Surrogate-model predictions

ML-estimated HSE06 predicts that P on N's site next to Ta on B's site in BN [F-43m] has a binding energy (P_N⁰ + Ta_B⁰ → (P_N–Ta_B)⁰, positive means attraction) of 0.4 eV.
ML-estimated HSE06 predicts that the sulfur-yttrium pair (S_N–Y_Ga) in hexagonal gallium(III) nitride has a binding energy (S_N⁺¹ + Y_Ga⁰ → (S_N–Y_Ga)⁺¹, positive means attraction) of -0.15 eV.
estimated HSE06 gives Sn on Al's site next to interstitial Cr in α-Al2O3 [R-3c] a binding energy (Sn_Al⁺¹ + Crᵢ⁰ → (Sn_Al–Crᵢ)⁺¹, positive means attraction) of 0.68 eV.
ML-HSE06 predicts that the cadmium-tin pair (Cd_Ca–Sn_Ca) in α-calcium fluoride has a binding energy (EF at midgap, positive means attraction) of 0.27 eV.
surrogate HSE06 gives Ga on Zr's site next to interstitial C in monoclinic ZrO2 [P21/c] a binding energy (neutral defects, positive means attraction) of 3.67 eV.
ML-predicted HSE06 gives Na on Si's site next to interstitial H in α-quartz SiO2 [P3221] a binding energy (neutral defects, positive means attraction) of 6.75 eV.
ML-predicted HSE06 gives the sodium-silicon pair (Na_Sn–Si_Sn) in α-stannous oxide [#129] a binding energy (Na_Sn⁻¹ + Si_Sn⁰ → (Na_Sn–Si_Sn)⁻¹, positive means attraction) of 0.2 eV.
ML-HSE06 gives the titanium-lithium pair (Ti_Zn–Liᵢ) in wurtzite zinc(II) oxide a binding energy (neutral defects, positive means attraction) of -0.36 eV.
ML-predicted HSE06 gives the hydrogen-potassium pair (Hᵢ–Kᵢ) in bromellite (beryllia) a binding energy (Hᵢ⁺¹ + Kᵢ⁺¹ → (Hᵢ–Kᵢ)⁺², positive means attraction) of -0.58 eV.
ML-predicted HSE06 predicts that Si on O's site next to interstitial Cr in monoclinic HfO2 [P21/c] has a binding energy (neutral defects, positive means attraction) of 2.5 eV.
ML-HSE06 gives La on W's site next to interstitial N in 2H-WSe2 [P63/mmc] a binding energy (La_W⁰ + Nᵢ⁺¹ → (La_W–Nᵢ)⁺¹, positive means attraction) of 1.23 eV.
ML-HSE06 predicts that a tungsten dopant on a molybdenum site next to vanadium at an interstitial site in 2H-molybdenum disulphide has a binding energy (EF at the VBM, positive means attraction) of 0 eV.
ML-predicted HSE06 gives Al on Ga's site next to Be on Ga's site in CuAu-I ordered InGaAs2 [P-4m2] (an ordered alloy) a binding energy (EF at the VBM, positive means attraction) of -0.02 eV.
estimated HSE06 gives the germanium-nickel pair (Ge_Si–Niᵢ) in 3C-silicon carbide a binding energy (Ge_Si⁰ + Niᵢ⁰ → (Ge_Si–Niᵢ)⁰, positive means attraction) of 0.03 eV.
ML-estimated HSE06 predicts that La on Zr's site next to Te on O's site in HfZrO4 [Pc] (an ordered alloy) has a binding energy (La_Zr⁻¹ + Te_O⁰ → (La_Zr–Te_O)⁻¹, positive means attraction) of 0.39 eV.
ML-HSE06 predicts that the molybdenum-tin pair (Mo_La–Sn_La) in A-type lanthana has a binding energy (EF at the CBM, positive means attraction) of -0.44 eV.